# Properties predicted by machine learning

Within ML-r2SCAN, amorphous silicon magnesium oxynitride (Si$_{0.64}$Mg$_{0.36}$O$_{1.406}$N$_{0.156}$) (remark: a learned potential made the glass) is found to have a static k value of 6.59.

Within ML-r2SCAN, a-Zn$_{0.45}$Mg$_{0.25}$Sn$_{0.21}$Ga$_{0.09}$O$_{1.25}$ (remark: a learned potential made the glass) is found to have a static k value of 12.8.

Within ML-r2SCAN, a-Sn$_{0.45}$Zn$_{0.29}$Te$_{0.26}$O$_{1.71}$ (remark: a learned potential made the glass) is found to have a static k value of 15.2.

Within ML-r2SCAN, a-Te$_{0.45}$Si$_{0.32}$Se$_{0.23}$ (remark: a learned potential made the glass) is found to have a static k value of 8.7.

Within ML-r2SCAN, a-Bi$_{0.81}$La$_{0.15}$P$_{0.04}$O$_{1.54}$ (remark: a learned potential made the glass) is found to have a static k value of 24.1.

amorphous Zn82Mg12La6 oxide was studied in ML-r2SCAN (remark: a learned potential made the glass), where its static k value equals 12.8.

Within ML-r2SCAN, amorphous Cu49In33Si18 oxynitride with 6% N (remark: a learned potential made the glass) is found to have a static k value of 12.7.

Within ML-r2SCAN, amorphous In86Sn11Zn3 oxide (remark: a learned potential made the glass) is found to have a static k value of 16.0.

a-La$_{0.53}$Zr$_{0.24}$Hf$_{0.23}$O$_{1.74}$ was studied in ML-r2SCAN (remark: a learned potential made the glass), where its static k value equals 23.9.

a-Se$_{0.45}$As$_{0.32}$Ge$_{0.16}$S$_{0.07}$ was studied in ML-r2SCAN (remark: a learned potential made the glass), where its static k value equals 10.0.

Within ML-r2SCAN, a-Si$_{0.36}$Al$_{0.31}$In$_{0.26}$Ti$_{0.07}$O$_{1.71}$ (remark: a learned potential made the glass) is found to have a static k value of 8.7.

Within ML-r2SCAN, amorphous Sb19Zr20Se35Te26 (remark: a learned potential made the glass) is found to have a static k value of 28.3.

amorphous As65Al35 oxynitride with 18% N was studied in ML-r2SCAN (remark: a learned potential made the glass), where its static k value equals 9.4.

amorphous La36Fe31B23Zn10 oxide was studied in ML-r2SCAN (remark: a learned potential made the glass), where its static k value equals 16.6.

Within ML-r2SCAN, amorphous aluminum silicon oxynitride (Al$_{0.91}$Si$_{0.09}$O$_{0.56}$N$_{0.657}$) (remark: a learned potential made the glass) is found to have a static k value of 9.5.

Within ML-r2SCAN, a-In$_{0.58}$Si$_{0.31}$W$_{0.11}$O$_{1.82}$ (remark: a learned potential made the glass) is found to have a static k value of 11.5.

amorphous Hf80Lu13Si7 oxynitride with 50% N was studied in ML-r2SCAN (remark: a learned potential made the glass), where its static k value equals 22.7.

Within ML-r2SCAN, amorphous Al59B17Zr15Ta9 oxynitride with 8% N (remark: a learned potential made the glass) is found to have a static k value of 10.8.

a-Zr$_{0.92}$Y$_{0.08}$O$_{1.96}$ was studied in ML-r2SCAN (remark: a learned potential made the glass), where its static k value equals 23.8.

Within ML-r2SCAN, a-La$_{0.32}$Zr$_{0.26}$Hf$_{0.23}$Mg$_{0.19}$O$_{1.65}$ (remark: a learned potential made the glass) is found to have a static k value of 21.6.

a-Si$_{0.75}$Al$_{0.15}$Y$_{0.1}$O$_{1.88}$ was studied in ML-r2SCAN (remark: a learned potential made the glass), where its static k value equals 5.26.

Within ML-r2SCAN, a-Al$_{0.71}$Nb$_{0.24}$Lu$_{0.05}$O$_{1.74}$ (remark: a learned potential made the glass) is found to have a static k value of 12.2.

a-Zn$_{0.48}$Te$_{0.28}$Si$_{0.12}$Ta$_{0.12}$O$_{1.58}$ was studied in ML-r2SCAN (remark: a learned potential made the glass), where its static k value equals 14.0.

amorphous silicon-carbon-hydrogen (32 at.% Si, 42 at.% C and 26 at.% H, 2.109 g/cc) was studied in ML-r2SCAN (remark: a learned potential made the glass), where its static k value equals 7.41.

Within ML-r2SCAN, amorphous Si89Al11 oxide (remark: a learned potential made the glass) is found to have a static k value of 4.01.

a-In$_{0.69}$Sn$_{0.2}$P$_{0.11}$O$_{1.71}$ was studied in ML-r2SCAN (remark: a learned potential made the glass), where its static k value equals 14.6.

a-Hf$_{0.94}$La$_{0.04}$Al$_{0.02}$O$_{1.97}$ was studied in ML-r2SCAN (remark: a learned potential made the glass), where its static k value equals 19.3.

amorphous Cu63Ta37 oxide was studied in ML-r2SCAN (remark: a learned potential made the glass), where its static k value equals 16.8.

amorphous magnesium hafnium germanium silicon oxynitride (Mg$_{0.74}$Hf$_{0.11}$Ge$_{0.08}$Si$_{0.07}$O$_{1.063}$N$_{0.131}$) was studied in ML-r2SCAN (remark: a learned potential made the glass), where its static k value equals 11.3.

Within ML-r2SCAN, amorphous B40Cu28N32 at 2.226 g/cm³ (remark: a learned potential made the glass) is found to have a static k value of 10.3.

Within ML-r2SCAN, amorphous silicon-hydrogen (73 at.% Si and 27 at.% H, 2.067 g/cc) (remark: a learned potential made the glass) is found to have a static k value of 12.6.

a-Si$_{0.7}$Lu$_{0.25}$Al$_{0.05}$O$_{1.85}$ was studied in ML-r2SCAN (remark: a learned potential made the glass), where its static k value equals 6.28.